| compound | method | remark | ρ [g/cm³] |
|---|---|---|---|
| Co–Nb–Ni–Si glass (50 at.% Co, 20 at.% Nb, 16 at.% Ni and 14 at.% Si) | ML-DFT (r2SCAN) | a learned potential made the glass | 8.35 |
| amorphous GaSnO$_{x}$ (Ga:Sn = 68:32) | ML-r2SCAN+rVV10 | a learned potential made the glass | 5.82 |
| amorphous ZrGaHfO$_{x}$ (Zr:Ga:Hf = 45:40:15) | ML-r2SCAN+rVV10 | a learned potential made the glass | 6.03 |
| amorphous Ta–As–C–Se (21 at.% Ta, 9 at.% As, 8 at.% C and 62 at.% Se) | ML-r2SCAN+rVV10 | a learned potential made the glass | 6.08 |
| amorphous As–Sb–Te–S (22 at.% As, 31 at.% Sb, 8 at.% Te and 39 at.% S) | ML-r2SCAN+rVV10 | a learned potential made the glass | 4.48 |
| amorphous Si81Al13Mg6 oxide | ML-r2SCAN+rVV10 | a learned potential made the glass | 2.32 |
| amorphous Zr-Al-Si-O-N (cation ratio Zr:Al:Si = 62:23:15, N/(N+O) = 0.12) | ML-r2SCAN+rVV10 | a learned potential made the glass | 4.63 |
| amorphous Y–Ta–N (63 at.% Y, 18 at.% Ta and 19 at.% N) | ML-DFT (r2SCAN) | a learned potential made the glass | 6.27 |